Approximate values from a learned model (not first-principles results)

* TmOF (F-43m), (211) surface: ML-DFT (r2SCAN) specific surface energy 1.4 J/m2
* 312 MAX phase Ti3GeC2, (0001) slab: ML-DFT (r2SCAN) specific surface energy 2.5 J/m2
* Sr2SiO4 (I4/mmm), (100) surface: ML-r²SCAN+U specific surface energy 1.0 J/m2
* Nd5CsSe8 (I-4), (110) slab: ML-r²SCAN+rVV10 specific surface energy 0.7 J/m2
* CaYSbO (P4/nmm), (102) surface: ML-DFT (r2SCAN) specific surface energy 0.7 J/m2
* Ga2Co8GdCe (Immm), (100) slab: ML-DFT (r2SCAN) specific surface energy 1.7 J/m2
* BiSr3 (P42/n), (110) slab: ML-DFT (r2SCAN) specific surface energy 0.5 J/m2
* SbAsSe3 (P21/m), (10-1) surface: ML-r²SCAN+rVV10 specific surface energy 0.2 J/m2